Predictions of a model fitted to DFT for materials that may not exist:

[ML-r²SCAN] YZn4Ge2 (C2/m), (31-1) surface: γ_surf = 0.73 J m⁻²